Estimated by a model fitted to DFT

R-3m Bi(01-12) on Cmcm ScGe(111) by ML-estimated r2SCAN+rVV10 → work of separation 1 J/m²
R-3m Y2C(0001)/C2/m CoGe(001) stack by ML-estimated r2SCAN+rVV10 → work of separation 3.1 J/m²
P6_3/mmc Ti(0001)/P-3m1 Mg3Sb2(01-11) stack by ML-estimated r2SCAN+rVV10 (remark: this method failed a lab check: work of separation) → work of separation 1.9 J/m²
I4/mmm TaNi2(001) on P63/mmc Ho(0001) by ML-estimated r2SCAN+rVV10 → work of separation 4 J/m²
P6/mmm TaB2(10-11) on Fd-3m Ge(110) by ML-estimated r2SCAN+rVV10 (remark: this method failed a lab check: work of separation) → work of separation 2 J/m²
Pm-3m TmIn3(111) on P63/mmc Os(10-11) by ML-estimated r2SCAN+rVV10 → work of separation 3.7 J/m²
R-3m KHoS2(10-14) on C2/m BaBiO3(111) by ML-estimated r2SCAN+rVV10 → work of separation 1 J/m²
P6/mmm AlB2(0001)/Fm-3m Au(100) stack by ML-estimated r2SCAN+rVV10 → work of separation 3.1 J/m²